According to ML-r2SCAN+rVV10 with HSE06 band edges, an Al antisite on the Li site (AlLi) in lithium aluminum disulfide (I-42d) (remark: further charges may be stable) has an ε(0/-) − Ev of 4.28 eV.